Output of a DFT surrogate for possibly hypothetical materials (not calculations)

Zn4Y4Li3CsBr24 (#1) by ML-r²SCAN+rVV10 => enthalpy of formation -1.69 eV per atom
Fe2Tm3Ge3 (#63) by ML-r2SCAN => enthalpy of formation -0.66 eV per atom